Estimated by a model fitted to DFT

estimated HSE06 hybrid DFT run on bixbyite In2O3 (Ia-3), Be on In's site next to P on In's site (remark: shallow levels aren't counted) finished: (+2/+1) charge transition level above the VBM = 0.78 eV
ML-predicted HSE06 hybrid DFT run on monoclinic HfO2 (P21/c), Mg on Hf's site next to interstitial Be (remark: shallow levels aren't counted) finished: (+2/0) charge transition level above the VBM = 0.67 eV
ML-HSE06 hybrid DFT run on alpha-quartz SiO₂ (P3₂21), O–N defect pair (Oᵢ–N_O) (remark: shallow levels aren't counted) finished: (+1/0) charge transition level above the VBM = 1.83 eV
ML-predicted HSE06 hybrid DFT run on hexagonal La2O3 (P-3m1), As on La's site next to Mo on La's site (remark: shallow levels aren't counted) finished: (+3/+2) charge transition level above the VBM = 2.47 eV